Approximate values: calculated results with some random noise added.

Note on Mo Σ5(310) GB + O_i (site 1, ×2 cell): segregation energy per defect with approximate r²SCAN (VASP, on a learned potential's structure, cutoff ev: 450, mesh ang: 32, semicore: True) is about -2.0 eV.
We report the approximate LDA (VASP, mesh ang: 32) segregation energy per defect for the Co Σ19(331) GB with interstitial N at site 1 in a 2-fold supercell as about -0.31 eV.
The approximate DFT-r2SCAN number for the segregation energy per defect of the O-doped Ru (20-23) GB (model 2, interstitial sites 1, 2 and 3 occupied) is -1.92 eV.
With exchange and correlation described by approximate LDA (VASP, on a learned potential's structure), the segregation energy per defect for a Σ = 13 (510) CSL boundary in copper (second configuration) containing a loose-site vacancy and a tight-site vacancy is about -1.30 eV.
The approximate HSE06 (Ansatz, on a learned potential's structure, mesh ang: 24) number for the segregation energy per defect of the Rh Σ19(331) GB with co-segregated S (interstitial site 1) and N (large-volume substitutional site) is -0.7 eV.
